Estimates only: a machine-learned model predicted what each named method would give, and no value below is a calculation or measurement. Some random noise has been added.

Property: defect binding energy (pair and separate parts all uncharged, positive means bound); system: the nearest-neighbour configuration of the Cl-on-C substitution and one Cr atom in place of a host Si atom in SiC (P63mc); estimated HSE06 value: 3.57 eV.
Turning to the TiN(001)/La-ended X1 oxyorthosilicate-type La2SiO5(010) interface after the addition of 1/2 ML of Cl (remark: not checked against measurements), the estimated r2SCAN interfacial work of separation amounts to 0.9 J/m2.
In the case of a pair of adjacent defects in fluorite CeO2 comprising Ni at a site normally held by Ce and one Mo atom in an interstitial position, the pair binding strength (energy by which the neutral pair lies below its separate neutral constituents) from estimated HSE06 is 3.5 eV.
When TiO2-ended cubic perovskite-type BaTiO3(001) covered first with 6.3 atoms/nm² of P and then with Ir(001) (remark: this method failed a lab check: a work of adhesion's change between two substrates) is treated with estimated r2SCAN+rVV10, the relaxed separation work is 0.86 J/m².
For one W atom in an interstitial position in the interfacial region of YIn (relaxed from COD 1539397)/Si(111) (remark: an idealized interface), the interface segregation energy (referenced to the dopant inside the semiconductor, negative if the best interface site attracts it) expected from estimated r2SCAN is -1.2 eV.
The estimated HSE06 functional places the pair binding energy (neutral charge states, negative if unbound) for interstitial vanadium in the first coordination shell of a single Y atom replacing In in zinc-blende InP at about 0.6 eV.
With the estimated HSE06 functional, the defect-defect binding energy for a single Cu atom replacing In and one Cl atom in place of a host P atom side by side in zinc-blende InP (remark: all defects neutral) works out to 1.86 eV.
The estimated r2SCAN+rVV10 prediction for the relaxed film-substrate work of separation of In(101) bonded to TeO2(101) (paratellurite structure) with 11.6 atoms/nm² of P in between (remark: this method failed a lab check: a work of adhesion's change between two substrates) is 0.6 J/m2.
The estimated HSE06 binding energy (separated minus paired, all defects neutral) for a defect pair in monolayer MoS2 with the Li adatom next to one Cr atom adsorbed on the sheet is about 1.6 eV.
Evaluating the relaxed separation energy per unit area for the Fe(110)/HfC(001) (rock salt structure) boundary decorated with 1.2e15 N atoms per square centimetre (remark: this method has passed no lab check, and failed one on pairs that react) with estimated r2SCAN+rVV10 gives 2.1 J/m2.
For Hf-ended aluminium diboride-type HfB2(0001) covered first with 3.4 N atoms per square nanometre and then with Ag(111) (remark: this method has passed no lab check, and failed one on pairs that react), the relaxed adhesion energy (work per area to split the interface, minimized over which surface keeps the impurity) at the estimated r2SCAN+rVV10 level of theory is 2.5 J/m².
Next is Br occupying one Ge site with the P-on-Ge substitution as its nearest neighbour in germanium, where estimated HSE06 puts the pair binding energy (energy of the isolated neutral defects minus that of the neutral pair) at 1.26 eV.
Estimated r2SCAN interfacial segregation energy for an extra Fe atom between lattice sites at an interface site in the Rh2Si (Co2Si type)/Si(111) stack (remark: an idealized interface): -2.3 eV.
System: the Sn-on-B substitution directly beside Cl at a site normally held by N in cubic BN; functional: estimated HSE06; pair binding strength (energy by which the neutral pair lies below its separate neutral constituents): -0.3 eV.
